1. Lu2O2Te (P21/c): ML-r2SCAN vibrational free energy F_vib at T = 1000 K -344 meV/atom
2. Sc6Ge2SbS3 (C2/m): ML-r2SCAN vibrational free energy F_vib at T = 1000 K -341 meV/atom
3. Zn3BaSi4O12 (Im-3, cubic): ML-r2SCAN vibrational free energy F_vib at T = 1000 K -157 meV/atom
4. Ba2TiMoO6 (barium titanium molybdenum oxide) (P21/m, monoclinic): ML-r2SCAN+U vibrational free energy F_vib at T = 1000 K -258 meV/atom
5. AgNi6GaNb3O17 (P-3m1, trigonal): ML-r2SCAN+U vibrational free energy F_vib at T = 1000 K -212 meV/atom
6. Ho3GdS2O4 (Cm, monoclinic): ML-r2SCAN vibrational free energy F_vib at T = 1000 K -295 meV/atom
7. ScNi2 (Fd-3m): ML-r2SCAN vibrational free energy F_vib at T = 1000 K -351 meV/atom
8. Rb2Hg2PdBr8 (rubidium mercury palladium bromide) (C2/m, monoclinic): ML-r2SCAN+rVV10 vibrational free energy F_vib at T = 1000 K -576 meV/atom
9. Al2Ag2Se3S (C2, monoclinic): ML-r2SCAN vibrational free energy F_vib at T = 1000 K -418 meV/atom
10. Ca2OSe (Pnma, orthorhombic): ML-r2SCAN vibrational free energy F_vib at T = 1000 K -335 meV/atom
11. Ni4Sc3B3SO12 (C2, monoclinic): ML-r2SCAN vibrational free energy F_vib at T = 1000 K -156 meV/atom
12. SrMgAs2 (strontium magnesium arsenide) (Pnma, orthorhombic): ML-r2SCAN vibrational free energy F_vib at T = 1000 K -418 meV/atom
13. LiFeCr4Se8 (lithium iron chromium selenide) (F-43m, cubic): ML-r2SCAN vibrational free energy F_vib at T = 1000 K -366 meV/atom
14. Rb3Li3HgF8 (rubidium lithium mercury fluoride) (R-3m, rhombohedral): ML-r2SCAN vibrational free energy F_vib at T = 1000 K -356 meV/atom
15. BaMgFe3Si11 (barium magnesium iron silicide) (Pnma, orthorhombic): ML-r2SCAN vibrational free energy F_vib at T = 1000 K -259 meV/atom
16. PtO2 (platinum(IV) oxide) (C2/m, monoclinic): ML-r2SCAN+rVV10 vibrational free energy F_vib at T = 1000 K -171 meV/atom
17. AlCr7O12 (aluminum chromium oxide) (R-3, rhombohedral): ML-r2SCAN+U vibrational free energy F_vib at T = 1000 K -138 meV/atom
18. Zr-Cr compound ZrCr2 (Fddd, orthorhombic): ML-r2SCAN vibrational free energy F_vib at T = 1000 K -367 meV/atom
19. YCrWO6 (yttrium chromium tungsten oxide) (P-31c, trigonal): ML-r2SCAN vibrational free energy F_vib at T = 1000 K -197 meV/atom
20. Zr3Cs3SbSe13 (Fmm2, orthorhombic): ML-r2SCAN+rVV10 vibrational free energy F_vib at T = 1000 K -489 meV/atom
21. TiO(SO4) (titanium oxysulfate) (Pnma, orthorhombic): ML-r2SCAN+U vibrational free energy F_vib at T = 1000 K -154 meV/atom
22. Y4BaSi3O13 (P-1, triclinic): ML-r2SCAN vibrational free energy F_vib at T = 1000 K -190 meV/atom
23. ScW2Ga4 (I4/mmm): ML-r2SCAN vibrational free energy F_vib at T = 1000 K -385 meV/atom
24. orthorhombic perovskite sodium iron trifluoride: ML-r2SCAN+U vibrational free energy F_vib at T = 1000 K -313 meV/atom